Machine-learning estimates, not calculations

cubic Cu15Si4(110) deposited on cubic Li(110) / estimated r2SCAN+rVV10 / separation work 2.14 J m-2
F-43m ZnS(100) on Cmcm La3TaO7(100) / estimated r2SCAN+rVV10 / separation work 1.66 J m-2